{"compound": "Fe(110) on KTaO3(110) (cubic perovskite structure)", "method": "ML-r²SCAN+rVV10 with HSE06 band edges", "Schottky barrier height for electrons [eV]": -0.33}
{"compound": "iridium(001)/potassium bromide (110) interface", "method": "ML-r²SCAN+rVV10 with HSE06 band edges", "Schottky barrier height for electrons [eV]": 2.47}
{"compound": "Pt(001) on SiO2(111) (α-cristobalite structure)", "method": "ML-r²SCAN+rVV10 with HSE06 band edges", "Schottky barrier height for electrons [eV]": 5.37}
{"compound": "chromium(110)/beryllium oxide (10−10) interface", "method": "ML-r²SCAN+rVV10 with HSE06 band edges", "Schottky barrier height for electrons [eV]": 4.99}
{"compound": "platinum(111)/yttrium tantalate (010) interface", "method": "ML-r²SCAN+rVV10 with HSE06 band edges", "Schottky barrier height for electrons [eV]": 1.93}
{"compound": "Pt3Sn(111)/baddeleyite-type hafnium oxide (001) interface", "method": "ML-r²SCAN+rVV10 with HSE06 band edges", "Schottky barrier height for electrons [eV]": 2.17}
{"compound": "sodium(110)/aluminum phosphate (10−12) interface", "method": "ML-r²SCAN+rVV10 with HSE06 band edges", "Schottky barrier height for electrons [eV]": 1.50}
{"compound": "bismuth(0001)/gallium phosphate (01−12) interface", "method": "ML-r²SCAN+rVV10 with HSE06 band edges", "Schottky barrier height for electrons [eV]": 2.19}
{"compound": "Na(110) on MgO(001) (rock salt structure)", "method": "ML-r²SCAN+rVV10 with HSE06 band edges", "Schottky barrier height for electrons [eV]": 2.47}
{"compound": "thallium(0001)/calcium zirconate (001) interface", "method": "ML-r²SCAN+rVV10 with HSE06 band edges", "Schottky barrier height for electrons [eV]": 1.81}
{"compound": "gold(111)/Ca-terminated calcium stannate (010) interface", "method": "ML-r²SCAN+rVV10 with HSE06 band edges", "Schottky barrier height for electrons [eV]": 1.62}
{"compound": "Fe(110) on HfGeO4(112) (scheelite structure)", "method": "ML-r²SCAN+rVV10 with HSE06 band edges", "Schottky barrier height for electrons [eV]": 2.54}